Estimates, from a fitted model

# ML-estimated high-frequency relative permittivity; ML-estimated atomic volume Ω [Å³]; ML-estimated band gap [electronvolts]
Si3(GdO3)4: 3.5 12.41 6.62
K3Pr2SbO7: 3.3 16.51 4.05
DyFe4N12: 9 11.35 1.37
Cs2NaI3: 3.0 45.2 5.48
Hf0.7Ge0.3S2: 7.0 21.8 1.94
Al2InN3: 4.7 11.89 3.52
FeMo2ClO5: 4.4 14.57 1.59
BaSr3Mn4O12: 5.6 12.15 2.30